FePd5Pt8Au6 (P2/m) by ML-r2SCAN meta-GGA -> colour CIELAB (L*) 85.7
NiPtSiP2Se (Pca21) by ML-r2SCAN+rVV10 -> hole density of states mass 1.05 m_e
K2BiNO6 (Immm) by ML-r2SCAN meta-GGA -> refractive index 1.78
MnN2O2 (P21/m) by ML-r2SCAN+rVV10 -> Young's modulus 40.6 GPa
SrSiIn2Al (I-4m2) by ML-r2SCAN meta-GGA -> interband ε2 (5 eV) 4.44
TiTaRh6 (P4/mmm) by ML-r2SCAN meta-GGA -> interband ε2 (3 eV) 33.2
CdIr3 (R-3m) by ML-r2SCAN meta-GGA -> reflectance (450 nm) 64.2 %
Sr2Cu2Bi (C2/c) by ML-r2SCAN meta-GGA -> highest plasma frequency 2.72 eV